Estimates, from a fitted model

Columns: ML-estimated electron work function [eV]; ML-estimated average volume per atom [Å³]
Mn(NdTe2)2: 4.43 31.3
SrEu2Te4: 4.06 34.4
LaZn2PSn: 4.01 21.8
ZrNi0.1365C0.7735: 3.46 13.98
SrIn4: 3.60 28.3
GeHgS2: 5.27 23.8
Ag0.84Ge0.16: 4.41 16.94
BaFe1.87Co0.13As2: 3.20 20.4
TeH6CNCl3: 5.08 15.22
Ca4SiGe2C: 2.47 23.4
In0.7Ag0.3: 4.08 22.6
Co4C3: 4.80 8.74
ZnBa: 2.46 34.8
Na5Zn4Sn5H4S17N (space group I-4m2): 5.01 22.7
Ti3Si: 3.86 15.87
Bi1.94Sb0.06Te1.85Se1.15: 5.07 31.9